| compound | space group | case | functional | result |
|---|---|---|---|---|
| hexagonal Hf6WSb2 | #189 | - | ML-r2SCAN | Fermi velocity vF (rms) 2.66 ×10⁵ m/s |
| orthorhombic La2MgIr2 | #71 | - | ML-r2SCAN | optical reflectivity R at 550 nm 46.2 % |
| monoclinic Sc4Pd2Cu3 | #12 | - | ML-r2SCAN | daylight transmission at 10 nm thickness 41.5 % |
| HfNbIn4Ni8Pt2 | R-3m | - | ML-r2SCAN | C_abs/V of a small sphere in water (700–1350 nm) 5.15 μm²/μm³ |
| rhombohedral Sr6CaHf(BO3)6 | #148 | at T = 300 K | ML-r2SCAN | Λ_median of heat-carrying phonons 14.4 nm |
| orthorhombic LuAg2 | #74 | - | ML-r2SCAN | product of bulk resistivity and mean free path (ρ0λ) along the optimal axis 10.9 ×10⁻¹⁶ Ω m² |
| tetragonal Ba5CuAl4 | #123 | - | ML-r2SCAN | C13 17 GPa |
| cubic Lu4Cu2O | #227 | - | ML-r2SCAN | Debye temperature (ΘD) 264 K |